{"formula": "monoclinic AgPd5", "sg": "C2/m, No. 12", "xc": "ML-DFT (r2SCAN)", "density of electronic states at εF [per eV per atom]": 1.21}
{"formula": "HfMn4Sb", "sg": "F-43m", "xc": "ML-DFT (r2SCAN)", "Js [T]": 0.019}